Estimates, from a fitted model

Columns: ML-estimated volume per atom [Å³]; ML-estimated bulk modulus [GPa]; ML-estimated Debye temperature θ_D [kelvins]
SrSe₂O₆F₂ (P2₁/c, No. 14) | 14.99 33.5 268
AuCsO₆Sr₄ | 17.17 87 307
P₂ZnLa₃ | 26.1 70 270
Ba₃Al₃N₅ | 16.50 95 355
K2MgCrF7 (Imma) | 13.88 63 452
PrPt₂P₂ | 17.04 148 274
Tl₂Sn(HS₃)₂ | 22.6 19.0 164
Pb₀.₃₇Sn₀.₆₃Se | 27.7 51 192
K₂Ba₄Mn₂FeO₁₀ | 15.92 86 339
Sr2P3HO9 | 13.11 62 424
LiH₇C₂MoO₈ | 9.83 21.5 328
Mg₂Re₃O₈ (C2/c, No. 15) | 11.04 158 457
AgGe₆O₄S₃H₆ | 16.28 17.5 224
H₆Pd₂C₄O₄F | 10.57 20.3 268
CsNiCO3F | 14.78 46.4 312
FeBV₀.₆Sb₁.₄H₅NO₉ | 10.27 48.5 383
Na₂WBr₆ | 29.6 14.3 130
CaPdWO6 (P-31c) | 12.57 108 379
Cs2K4Ca2O5 | 21.6 37.5 251
Rb₂MoSO₆ | 17.59 22.1 229
Cd₂Pb | 26.1 41.7 125
BiFe₀.₇₄Sc₀.₂₆O₃ | 13.09 101 320
Fe₄CI₆O | 29.8 19.3 141
Na₂CuH₁₄C₄N₆O₈ | 9.60 21.5 359
CuBiPtSe3 | 22.6 49.6 178
CsCrBrO₃ | 23.4 13.9 156
Rb₃HoH₈O₇ | 12.43 28.2 271
Sb₂F₁₀S₂O₁₃ | 15.25 12.8 197
Au₂CdB₉S₉ | 18.48 32.2 247
BC₆BrF₁₃ | 14.00 7.7 176
BaSn(BO3)2 (R-3) | 12.65 95 416
S₀.₀₄Te₀.₉₆ | 33.6 19.7 150